Rough figures, taken from calculations and perturbed at random.

[approximate r2SCAN with HSE06 band edges] The p-type Schottky barrier for a Gd/CdSe(0001) Schottky junction (remark: this method failed a lab check: a barrier's change between two contacts on one III–V crystal; this method failed a lab check: a barrier's change between two nitrides or other such compounds on Si or Ge; 4f levels left out) is about 1.39 eV.
The entry for MoSi2 on diamond(001) (remark: this method failed its lab check) records the approximate r2SCAN with HSE06 band edges p-type Schottky barrier as about 0.68 eV.
Property: p-type Schottky barrier; system: NiCl2(0001) contacted by TmAu(100) (remark: this method failed a lab check: a barrier's change between two metals on one substrate; 4f levels left out); approximate r2SCAN+rVV10 with HSE06 band edges value: 3.04 eV.
This section concerns a Mo3Si/GaAs(001) Schottky junction (remark: this method failed a lab check: a barrier's change between two contacts on one III–V crystal; this method failed a lab check: a barrier's change between two nitrides or other such compounds on Si or Ge), whose p-type Schottky barrier in approximate r2SCAN with HSE06 band edges is about 0.78 eV.
Applied to the 4H-SiC–amorphous Ti0.8Tm0.2O1.9 interface (remark: a learned potential made the glass; 4f levels left out), approximate r2SCAN with hybrid band edges gives the valence band offset (barrier for holes) as 2.08 eV.
Applied to a Sr/AlGaSb2(110) Schottky junction (remark: this method failed a lab check: a barrier's change between two contacts on one III–V crystal; this method failed a lab check: a barrier's change between two nitrides or other such compounds on Si or Ge), approximate r2SCAN with HSE06 band edges gives the p-type Schottky barrier as about 0.58 eV.
Checked the approximate r2SCAN with HSE06 band edges p-type Schottky barrier for a ScSn2/Si(001) Schottky junction (remark: this method failed its lab check) and got about 0.91 eV.
The predicted valence band offset (barrier for holes) for the Ge–amorphous Ge0.7Ta0.3O2.15 interface (remark: a learned potential made the glass; this method failed its lab check), using approximate r2SCAN with hybrid band edges, is 4.4 eV.
Result for KPrTe2(0001) contacted by Fe4N(111) (remark: this method failed a lab check: a barrier's change between two metals on one substrate; 4f levels left out), approximate r2SCAN+rVV10 with HSE06 band edges level, p-type Schottky barrier: about -0.19 eV.
If approximate r2SCAN with HSE06 band edges is used for a Fe/AlGaN2(000-1) Schottky junction (remark: this method failed its lab check), the resulting p-type Schottky barrier is about 1.85 eV.
Our approximate r2SCAN with HSE06 band edges estimate of the p-type Schottky barrier for a Re2P/GaSb(110) Schottky junction (remark: this method failed its lab check) is 0.34 eV.
The approximate r2SCAN with HSE06 band edges prediction for the p-type Schottky barrier of a RhSi/Si(001) Schottky junction, with Li segregated at the interface (remark: this method failed its lab check) is 0.57 eV.
Within the approximate r2SCAN with HSE06 band edges approximation, the p-type Schottky barrier for InPt on top of amorphous HfSiO4 (remark: a learned potential made the glass; doubtful) takes the value 4.47 eV.
When BaSr on top of amorphous SiO2 (remark: a learned potential made the glass; doubtful) is treated with approximate r2SCAN with HSE06 band edges, the p-type Schottky barrier is about 6.22 eV.
